{"formula": "AlAs0.4375Sb0.5625/In0.75Al0.25As0.9375P0.0625 on AlAs(001)", "xc": "ML-HSE06 with spin–orbit coupling", "remark": "this method failed a lab check", "conduction band offset (In0.75Al0.25As0.9375P0.0625 relative to AlAs0.4375Sb0.5625) [eV]": -0.30}
{"formula": "junction between AlP1−xSbx (x = 0.1875) and In0.125Al0.25Ga0.625As, strained to In0.25Ga0.75As (001)", "xc": "ML-HSE06 with spin–orbit coupling", "remark": "this method failed a lab check", "conduction band offset (In0.125Al0.25Ga0.625As relative to AlP0.8125Sb0.1875) [eV]": 0.22}
{"formula": "Al0.875Ga0.125As0.25Sb0.75/Al0.375Ga0.625Sb on GaSb(001)", "xc": "ML-HSE06 with spin–orbit coupling", "remark": "this method failed a lab check", "conduction band offset (Al0.375Ga0.625Sb relative to Al0.875Ga0.125As0.25Sb0.75) [eV]": 0.03}
{"formula": "junction between InP1−xSbx (x = 0.3125) and GaxAl1−xAs (x = 0.25), strained to GaSb (110)", "xc": "ML-HSE06 with spin–orbit coupling", "remark": "this method failed a lab check", "conduction band offset (Ga0.25Al0.75As relative to InP0.6875Sb0.3125) [eV]": 0.29}
{"formula": "InAs/In0.5625Al0.1875Ga0.25As on InP(001)", "xc": "ML-HSE06 with spin–orbit coupling", "remark": "this method failed a lab check", "conduction band offset (In0.5625Al0.1875Ga0.25As relative to InAs) [eV]": 0.33}
{"formula": "junction between AlP and GaAs1−xPx (x = 0.4375), strained to GaAs (001)", "xc": "ML-HSE06 with spin–orbit coupling", "remark": "this method failed a lab check", "conduction band offset (GaAs0.5625P0.4375 relative to AlP) [eV]": 0.58}
{"formula": "junction between InxGa1−xAs (x = 0.125) and AlxGa1−xAs (x = 0.4375), strained to In0.5625Ga0.4375P (001)", "xc": "ML-HSE06 with spin–orbit coupling", "remark": "this method failed a lab check", "conduction band offset (Al0.4375Ga0.5625As relative to In0.125Ga0.875As) [eV]": 0.52}
{"formula": "junction between In0.1875Al0.125Ga0.6875As0.375P0.625 and Al0.5625Ga0.4375As0.375P0.625, strained to GaAs (001)", "xc": "ML-HSE06 with spin–orbit coupling", "remark": "this method failed a lab check", "conduction band offset (Al0.5625Ga0.4375As0.375P0.625 relative to In0.1875Al0.125Ga0.6875As0.375P0.625) [eV]": -0.22}
{"formula": "junction between MgS1−xSex (x = 0.125) and GaAs1−xPx (x = 0.5625), strained to GaAs0.5P0.5 (001)", "xc": "ML-HSE06 with spin–orbit coupling", "remark": "this method failed a lab check", "conduction band offset (GaAs0.4375P0.5625 relative to MgS0.875Se0.125) [eV]": -0.07}
{"formula": "In0.5625Ga0.4375As/In0.6875Ga0.3125As0.1875P0.8125 on InP(001)", "xc": "ML-HSE06 with spin–orbit coupling", "remark": "this method failed a lab check", "conduction band offset (In0.6875Ga0.3125As0.1875P0.8125 relative to In0.5625Ga0.4375As) [eV]": 0.31}
{"formula": "junction between In0.625Ga0.375As0.8125P0.1875 and GaAs1−xPx (x = 0.25), strained to GaAs0.5P0.5 (110)", "xc": "ML-HSE06 with spin–orbit coupling", "remark": "this method failed a lab check", "conduction band offset (GaAs0.75P0.25 relative to In0.625Ga0.375As0.8125P0.1875) [eV]": 0.62}
{"formula": "junction between AlxGa1−xAs (x = 0.5) and InAs1−xPx (x = 0.5625), strained to InSb (001)", "xc": "ML-HSE06 with spin–orbit coupling", "remark": "this method failed a lab check", "conduction band offset (InAs0.4375P0.5625 relative to Al0.5Ga0.5As) [eV]": -0.20}
{"formula": "In0.0625Ga0.9375As/In0.375Al0.625P on GaAs0.8125P0.1875(001)", "xc": "ML-HSE06 with spin–orbit coupling", "remark": "this method failed a lab check", "conduction band offset (In0.375Al0.625P relative to In0.0625Ga0.9375As) [eV]": 0.08}
{"formula": "In0.3125Al0.6875As0.25Sb0.75/In0.625Al0.375As0.8125Sb0.1875 on InSb(001)", "xc": "ML-HSE06 with spin–orbit coupling", "remark": "this method failed a lab check", "conduction band offset (In0.625Al0.375As0.8125Sb0.1875 relative to In0.3125Al0.6875As0.25Sb0.75) [eV]": -0.72}
{"formula": "junction between GaAs1−xPx (x = 0.625) and InxAl1−xAs (x = 0.125), strained to GaAs0.9375Sb0.0625 (001)", "xc": "ML-HSE06 with spin–orbit coupling", "remark": "this method failed a lab check", "conduction band offset (In0.125Al0.875As relative to GaAs0.375P0.625) [eV]": 0.01}
{"formula": "In0.1875Al0.8125As0.9375P0.0625/AlAs on In0.375Al0.625As(001)", "xc": "ML-HSE06 with spin–orbit coupling", "remark": "this method failed a lab check", "conduction band offset (AlAs relative to In0.1875Al0.8125As0.9375P0.0625) [eV]": -0.13}
{"formula": "In0.25Ga0.75As/AlAs0.875P0.125 on In0.625Al0.375P(001)", "xc": "ML-HSE06 with spin–orbit coupling", "remark": "this method failed a lab check", "conduction band offset (AlAs0.875P0.125 relative to In0.25Ga0.75As) [eV]": 0.35}
{"formula": "junction between In0.3125Al0.3125Ga0.375P and AlxGa1−xAs (x = 0.875), strained to GaAs (110)", "xc": "ML-HSE06 with spin–orbit coupling", "remark": "this method failed a lab check", "conduction band offset (Al0.875Ga0.125As relative to In0.3125Al0.3125Ga0.375P) [eV]": -0.05}
{"formula": "junction between Si1−xGex (x = 0.25) and Si1−xGex (x = 0.375), strained to Si0.25Ge0.75 (001)", "xc": "ML-HSE06 with spin–orbit coupling", "remark": "this method failed a lab check", "conduction band offset (Si0.625Ge0.375 relative to Si0.75Ge0.25) [eV]": 0.12}
{"formula": "In0.6875Al0.3125P/In0.625Ga0.375As0.8125P0.1875 on In0.8125Ga0.1875P(001)", "xc": "ML-HSE06 with spin–orbit coupling", "remark": "this method failed a lab check", "conduction band offset (In0.625Ga0.375As0.8125P0.1875 relative to In0.6875Al0.3125P) [eV]": -0.70}
{"formula": "junction between Al0.6875Ga0.3125As0.6875P0.3125 and GaAs1−xSbx (x = 0.1875), strained to GaAs0.375P0.625 (001)", "xc": "ML-HSE06 with spin–orbit coupling", "remark": "this method failed a lab check", "conduction band offset (GaAs0.8125Sb0.1875 relative to Al0.6875Ga0.3125As0.6875P0.3125) [eV]": 0.11}
{"formula": "junction between InxGa1−xAs (x = 0.4375) and InxAl1−xP (x = 0.8125), strained to GaAs (001)", "xc": "ML-HSE06 with spin–orbit coupling", "remark": "this method failed a lab check", "conduction band offset (In0.8125Al0.1875P relative to In0.4375Ga0.5625As) [eV]": 0.46}
{"formula": "junction between ZnO and In0.125Al0.5Ga0.375N, strained to ZnO (0001)", "xc": "ML-HSE06 with spin–orbit coupling", "remark": "this method failed a lab check", "conduction band offset (In0.125Al0.5Ga0.375N relative to ZnO) [eV]": 0.54}
{"formula": "junction between GaAs1−xPx (x = 0.0625) and AlxGa1−xAs (x = 0.125), strained to In0.0625Al0.9375P (001)", "xc": "ML-HSE06 with spin–orbit coupling", "remark": "this method failed a lab check", "conduction band offset (Al0.125Ga0.875As relative to GaAs0.9375P0.0625) [eV]": 0.01}